Estimates, from a fitted model

Columns: ML-estimated band gap E_g [eV]; ML-estimated thermal conductivity κ [W/m·K]; ML-estimated bulk modulus [GPa]
Ba<sub>2</sub>Mn<sub>1.9</sub>Co<sub>0.1</sub>Sb<sub>2</sub>O: 0.55 1.71 47
Sm<sub>0.2</sub>Gd<sub>0.8</sub>Cu<sub>3</sub>S<sub>3</sub>: 1.6 0.93 80
Na<sub>2</sub>SnK<sub>2</sub>S<sub>4</sub>: 2.9 1.04 20
Cu<sub>2.214</sub>Cd<sub>0.0374</sub>Zn<sub>0.8976</sub>Sn<sub>1.019</sub>Se<sub>4</sub>: 1.0 3.18 61
Rb4Li9Sb4S13: 2.7 0.89 20
KAg<sub>2</sub>AsSe<sub>4</sub>: 1.8 0.452 30
BaZrS<sub>0.44</sub>Se<sub>2.56</sub>: 1.3 0.90 60
RbY<sub>0.92</sub>Ce<sub>0.08</sub>TiO<sub>4</sub>: 3.8 1.84 100
La<sub>3</sub>NdB<sub>4</sub>O<sub>12</sub>: 6.2 2.52 130
InHg<sub>4</sub>As<sub>0.78</sub>Cl<sub>5.22</sub>: 2.6 0.355 26
Zn<sub>7</sub>NiO<sub>8</sub>: 3.3 11.2 150
Sr<sub>2</sub>Ni<sub>0.14</sub>Zn<sub>0.86</sub>TeO<sub>6</sub>: 4.1 2.27 140
Ag<sub>3</sub>IO: 1.2 0.444 51
CoBr<sub>1.8</sub>Cl<sub>0.2</sub>: 3.6 1.84 17
Cu<sub>3</sub>AsSe<sub>3</sub>: 1.4 0.70 36
Cu<sub>1.71</sub>Na<sub>0.09</sub>S: 1.6 0.84 77
Ca<sub>3</sub>Bi<sub>4</sub>S<sub>9</sub>: 1.1 1.07 46
GeSb2Se6: 1.2 0.96 25
Sr<sub>0.55</sub>Ba<sub>0.45</sub>Si<sub>2</sub>: 1.1 13.7 43
Tm<sub>2</sub>Ni<sub>2</sub>S<sub>2</sub>O<sub>11</sub>: 4.3 3.57 110
K<sub>0.8</sub>Na<sub>0.2</sub>F: 10.3 3.62 34
AsPN: 1.5 13.9 44
terbium sesquiselenide: 1.8 1.36 75
BaSc4Se7: 1.4 1.42 59